Properties predicted by machine learning for possibly hypothetical materials (not simulated directly)

Q: What does ML-r2SCAN+rVV10 give for Tl$_3$SbSe$_3$(10$\bar{1}$7) surface in R3m, #160?
A: The surface energy is 0.32 J/m².

Q: What does ML-r2SCAN+rVV10 with HSE06 band edges give for the tetragonal Bi$_2$O$_2$Se(101)/cubic AlAs(110) interface?
A: The valence offset (film less substrate) is -0.50 eV.

Q: What does ML-r2SCAN with HSE06 band edges give for CoIn3 on AlN(000-1) (remark: this method failed a lab check)?
A: The electron barrier is 3.36 eV.

Q: What does ML-r2SCAN+rVV10 with HSE06 band edges give for monolayer TiS3 on Cu3Au(111) (remark: this method failed a lab check)?
A: The electron barrier is 0.19 eV.